platinum germanide PtGe4 (space group Ccce, No. 68) | ML-r²SCAN | imaginary part of the dielectric constant at a wavelength of 633 nm 35.5
scandium rhodium silicide Sc6Rh5Si7 (space group P6_3/mcm, No. 193) | ML-r²SCAN | imaginary part of the dielectric constant at a wavelength of 633 nm 18.9
Ag6IGe (space group P3m1) | ML-r²SCAN | imaginary part of the dielectric constant at a wavelength of 633 nm 15.7
Sb6Te2Se (space group R-3m, No. 166) | ML-r2SCAN+rVV10 | imaginary part of the dielectric constant at a wavelength of 633 nm 46.5